Wherever a method is named below, the value is a machine-learned estimate of what it would give, not a calculation or measurement. Some random noise has been added.

In surrogate r2SCAN meta-GGA, the dopant segregation energy (positive if the dopant prefers the semiconductor interior to every interface site) associated with the a-B0.9Hf0.1O1.55/Si(001) interface with a single tantalum interstitial (remark: an idealized interface; a learned potential made the glass) is 0.1 eV.
For Al-ended Nb2AlC(0001) coated with Cu(111), with 6.7 atoms of oxygen per square nanometre at the boundary (remark: not checked against measurements), the separation energy per unit area (after relaxation, impurity kept on the side that minimizes the energy) expected from surrogate r2SCAN meta-GGA is 1.54 J/m2.
Surrogate r2SCAN meta-GGA predicts the minimum segregation energy (interface minus semiconductor interior, at the most favourable site) for the C_Ge substitutional defect at the interface of Ge(111) with an overlayer of Gd3Si5 (AlB2 type with ordered vacancies) (remark: an idealized interface) to be -0.69 eV.
When the Cu(111)/VB(101) junction incorporating sulfur at 8.9 atoms per nm² (remark: this method has passed no lab check, and failed one on pairs that react) is treated with surrogate r2SCAN+rVV10, the relaxed film-substrate work of separation is about 1.4 J/m2.
We report the surrogate r2SCAN meta-GGA dopant segregation energy (best interface site relative to the semiconductor interior, negative if the interface is preferred) for magnesium on the Si sublattice in the interfacial region of Hf2Cu/Si(001) (remark: an idealized interface) as -3.3 eV.
Evaluating the neutral-interstitial binding energy for the complex formed when a single fluorine interstitial joins a dopant-vacancy complex of composition Te4V in diamond-cubic germanium with surrogate HSE06 hybrid DFT gives 1.5 eV.
At the surrogate HSE06 hybrid DFT level, the pairing energy (> 0 is attractive) for neutral pair from neutral constituents for the complex formed by a substitutional Cr impurity at the Cu site and a substitutional Bi impurity at the O site in Cu2O (Pn-3m, #224) is about 1.4 eV.
Within surrogate r2SCAN+rVV10, the work of separation (relaxed, with the impurity staying on whichever surface gives the lower energy) for Ir(111) on RuO2(110) with nitrogen impurities at 1.3e15 cm⁻² between them (remark: this method has passed no lab check, and failed one on pairs that react) comes to 0.4 J/m2.
Next is the F_i-C_Ga complex in gallium monophosphide, where surrogate HSE06 hybrid DFT puts the association energy (> 0 is attractive) for neutral pair from neutral constituents at 1.60 eV.
In surrogate r2SCAN+rVV10, the relaxed work of separation associated with TiN(001) coated with Ir(001), with boron at 2/3 monolayer coverage at the boundary (remark: this method has passed no lab check, and failed one on pairs that react) is 3.3 J/m2.
We consider an extra gold atom between lattice sites at the TiGe2 (C54)/Si(111) interface (remark: an idealized interface), for which the surrogate r2SCAN meta-GGA interface segregation energy (lowest-energy interface site minus semiconductor bulk site) is -2.03 eV.
Going by surrogate r2SCAN+rVV10, the interfacial work of separation for TaB(101) covered first with 8.9 atoms/nm² of carbon and then with Au(001) (remark: this method has passed no lab check, and failed one on pairs that react) should be about 1.86 J/m2.
Surrogate HSE06 hybrid DFT predicts the pair binding energy for neutral pair from neutral constituents (> 0 is attractive) for the C_i–S_O complex in rhombohedral lanthanum aluminate to be about 0.42 eV.
System: the Ag(111)-on-C49-type TiSi2(001) interface carrying phosphorus at 8.4 atoms per nm² (remark: not checked against measurements); functional: surrogate r2SCAN meta-GGA; interfacial work of separation (both surfaces relaxed, impurity retained by the one that binds it more strongly): 0.93 J/m2.
Applied to a complex of N incorporated on the Si sublattice and vanadium incorporated on the Ge sublattice in zinc-blende Si0.5Ge0.5 (compositionally ordered alloy), surrogate HSE06 hybrid DFT gives the E_b (neutral defects, energy cost of separating the pair) as about 2.01 eV.
